At the ML-r²SCAN level, monoclinic InTiWN2 in C2/m, no. 12 shows a shear modulus of 87 GPa.
At the ML-r²SCAN level, orthorhombic Li4SrBr6 in Cmcm, no. 63 shows a shear modulus of 13.3 GPa.
According to ML-r²SCAN, hexagonal Sr2Au4Zn5 in P63/m, no. 176 has a shear modulus of 19.9 GPa.
At the ML-r²SCAN level, Ba8Mg4Rh5Au4 in Amm2 shows a shear modulus of 16.2 GPa.